# Output of a DFT surrogate (not first-principles results)

compound & symmetry & theory & result \\
\hline
wurtz-stannite CdLi$_2$GeO$_4$ & - & ML-r2SCAN meta-GGA & electron-polaron mass m$_{pol}$ 0.48 m₀ \\
Pb$_4$RaO$_4$ & C2 & ML-r2SCAN shifted to the HSE06 gap & long-wavelength Δn 0.112 \\
CaLa2Y6 & P-1 & ML-r2SCAN meta-GGA & minimum Drude plasma frequency over polarization directions 1.38 eV \\
Pd$_3$AuCa$_2$As$_4$ & P$\bar{4}$m2 & ML-r2SCAN meta-GGA & E$_{coh}$ (SOC) 3.90 eV per atom \\